# Predictions of a model fitted to DFT for known or invented materials (not simulated directly)

Calculations on As on Si's site in Cu2SiSeS2 (Imm2) with ML-HSE06 (remark: further charges may be stable) yield a (+/0) level relative to the valence band maximum of 0.39 eV.

Calculations on SiPSe (No. 52) (temperature: 300) with ML-r2SCAN+rVV10 yield a Tr(κ_L)/3 of the isotopically pure material at 300 K (BTE, r2SCAN functional) of 8.6 W/mK.

With ML-r2SCAN+rVV10 on a learned potential's paths, we obtain for lithium vacancy hopping in CsLiTe (No. 129) (ion charge: 1, path: the easiest) a migration energy barrier of 0.63 eV.

With ML-r2SCAN, we obtain for Ru on InGaAs2(001) a γ_int of 1.24 J/m².